Surrogate-model predictions

| Formula | Space group | System | Theory | Remark | Result |
|---|---|---|---|---|---|
| rutile SnO2 | P42/mnm | nearest-neighbour pair of Y substituting for Sn and the In_Sn substitutional defect | ML-predicted HSE06 | - | stabilization energy of the pair in In_Sn(0) + Y_Sn(+1) → In_Sn–Y_Sn(+1) 0.74 eV |
| beta-Ga2O3 | - | Br on O's site next to Mg on Ga's site | surrogate HSE06 | shallow levels aren't counted | transition level above valence band (+1/0) 0.57 eV |